Compound & Symmetry & Functional & Unscreened plasma energy of the conduction electrons [eV] \\
\hline
Ni3Bi & Pmmn & ML-r2SCAN & 3.95 \\
Nb-Cr-Fe compound Nb$_{6}$Cr$_{5}$Fe & Immm & ML-r2SCAN & 5.52 \\